Provenance: each value below was estimated by a machine-learned model emulating the named method, and none was calculated or measured. Some random noise has been added.

This section concerns silicon containing an interstitial Co atom attached to a single BiV defect, whose trap binding energy (last interstitial only, all species neutral, positive if trapped) in ML-predicted HSE06 is 2.9 eV.
Property: relaxed separation work (lower of the values for leaving the impurity on the film or on the substrate); system: the Ag(001)/W2C(111) (ζ-Fe2N structure) junction incorporating F at a dose of 1.4e15 cm^-2 (remark: this method has passed no lab check, and failed one on pairs that react); ML-predicted r2SCAN+rVV10 value: 1.4 J/m2.
Turning to one Pd atom in an interstitial position added to a vacancy with four Mg on neighbouring lattice sites in silicon, the ML-predicted HSE06 trapping energy (energy released when the neutral cluster binds one more neutral interstitial) amounts to 2.76 eV.
ML-predicted r2SCAN+rVV10 puts the work of adhesion (energy per area to part the interface into relaxed surfaces, leaving the impurity where the energy is lower) for an overlayer of Ta(110) on bixbyite-type In2O3(110) with H at a dose of 9.6e14 cm^-2 at the buried interface (remark: this method failed a lab check: a work of adhesion's change between two substrates) at 2.27 J/m2.
For a complex of one Cl atom in an interstitial position and one W atom in place of a host Ge atom at nearest-neighbour separation in Ge (Fd-3m), the defect-pair binding energy (all species neutral, positive for attraction) expected from ML-predicted HSE06 is 1.0 eV.
Based on ML-predicted HSE06, the binding energy (separated minus paired, all defects neutral) for 3C-SiC with the Ta-on-Si substitution sitting right next to Sb substituting for Si is estimated at about 0.44 eV.
System: the Ag(111)-on-B-type pentoxide-type Ta2O5(100) interface carrying 3.7e14 atoms/cm² of S (remark: not checked against measurements); functional: ML-predicted r2SCAN; relaxed work of separation: about 0.3 J/m².
For silicon with Ni at an interstitial site sitting right next to substitutional Sc, ML-predicted HSE06 gives the binding energy (neutral pair relative to its separate neutral parts, positive if bound) as 1.9 eV.
